La$_2$Ag$_3$Sn$_2$ (C2/m) | ML-r2SCAN | predicted electronic band gap 0.00 eV